Learned estimates of DFT results for known or invented materials.

Ba3Si2As4 [C2/c], As vacancy / ML-r2SCAN+rVV10 with HSE06 band edges (remark: further charges may be stable) / ε(+1/0) − Ev 1.31 eV
Ca2RhSi [R3m], (11-20) surface / ML-DFT (r2SCAN) / surface energy γ 0.81 J m⁻²
P6/mmm YSi2(11-20) on C2/c LiTa3O8(110) / ML-r2SCAN+rVV10 with HSE06 band edges (remark: this method failed a lab check) / φBn 0.34 eV
Sr3In2As4(100) slab [Pnnm], from the bulk band edges / ML-hybrid DFT (HSE06) / VBM depth below vacuum 3.54 eV
Cs2GdYS4 [P-3m1] / ML-r2SCAN+rVV10 / bulk modulus K 48.0 GPa
crystalline NiW on an a-Al2O3 substrate / ML-DFT (r2SCAN) (remark: a learned potential made the glass) / unrelaxed Wad 2.51 J m⁻²
SrCoIrB2(001) slab [I-4m2] / ML-DFT (r2SCAN) / meta-GGA (r2SCAN) adsorption energy for *H -0.58 eV
Rb6SrCl8 [R-3] / ML-r2SCAN+rVV10 / me* 0.46 m_e